triclinic Ag$_{2}$HP$_{3}$O$_{9}$ (space group P-1, no. 2) by ML-r²SCAN => Pugh's ratio B/G 2.9
Hf3Mn2Rh (space group P4/mmm) by ML-r²SCAN => Pugh's ratio B/G 2.3
HfTiYZn (space group P4mm) by ML-r²SCAN => Pugh's ratio B/G 1.8
hexagonal K$_{3}$Mo$_{2}$S$_{9}$ (space group P6$_{3}$/mmc, no. 194) by ML-r²SCAN+U+rVV10 => Pugh's ratio B/G 2.2
tetragonal Y$_{5}$ZnGa$_{2}$ (space group I4/mcm, no. 140) by ML-r²SCAN => Pugh's ratio B/G 1.8
rhombohedral BaLa$_{5}$Ga$_{18}$Pd$_{5}$Rh$_{2}$ (space group R-3m, no. 166) by ML-r²SCAN => Pugh's ratio B/G 2.0
trigonal AgSn$_{3}$Sb$_{2}$As$_{2}$ (space group P3m1, no. 156) by ML-r²SCAN => Pugh's ratio B/G 2.7
Y3HfGa4Sn4 (space group Fmmm) by ML-r²SCAN => Pugh's ratio B/G 1.8
tetragonal Sr$_{2}$MgAg$_{4}$Sn$_{3}$ (space group P-4m2, no. 115) by ML-r²SCAN => Pugh's ratio B/G 3.0
triclinic CaSmCd$_{3}$Bi$_{3}$O$_{10}$ (space group P-1, no. 2) by ML-r²SCAN => Pugh's ratio B/G 2.5
trigonal FeIn(BO$_{3}$)$_{2}$ (space group P31c, no. 159) by ML-r²SCAN+U => Pugh's ratio B/G 2.2
trigonal Sr$_{2}$La$_{13}$B$_{6}$Ru$_{3}$Rh$_{3}$ (space group P3m1, no. 156) by ML-r²SCAN => Pugh's ratio B/G 2.5